Machine-learning estimates, not calculations

{"formula": "germanium selenide (100) grown on tetragonal germanium dioxide (100)", "xc": "ML-predicted r2SCAN+rVV10", "work of separation [J m-2]": 0.36}
{"formula": "AlGaAs₂(100) [zincblende (110)] grown on aluminum phosphide (110)", "xc": "ML-predicted r2SCAN+rVV10", "work of separation [J m-2]": 2.2}
{"formula": "C2/m BiSe2(100) on I-42m Cu2HgSiTe4(110)", "xc": "ML-predicted r2SCAN+rVV10", "work of separation [J m-2]": 0.64}
{"formula": "iron(110) grown on tantalum nitride (101̄0) [P6̄2m]", "xc": "ML-predicted r2SCAN+rVV10", "work of separation [J m-2]": 4.12}